cubic Si₂Sb₂Te₃S₉ (No. 200)
functional: ML-r²SCAN
volume per atom: 28.1 Å³ per atom

SnHgTe2S7 (Pnma)
functional: ML-r²SCAN+rVV10
volume per atom: 25.3 Å³ per atom

tetragonal Ag₄Bi₁₆As₁₅Pd₄₅ (No. 123)
functional: ML-r²SCAN
volume per atom: 18.5 Å³ per atom

ZnAlOAs (P3m1)
functional: ML-r²SCAN
volume per atom: 15.9 Å³ per atom

orthorhombic V₃Tc₁₃ (No. 38)
functional: ML-r²SCAN
volume per atom: 14.0 Å³ per atom

orthorhombic CsNaLi₂Mg₂Si₂S₈ (No. 29)
functional: ML-r²SCAN+rVV10
volume per atom: 23.1 Å³ per atom

monoclinic CaPd₂Se₂O₁₀ (No. 14)
functional: ML-r²SCAN
volume per atom: 13.7 Å³ per atom

orthorhombic Mg₂Pt₄Cu₂C (No. 51)
functional: ML-r²SCAN
volume per atom: 13.8 Å³ per atom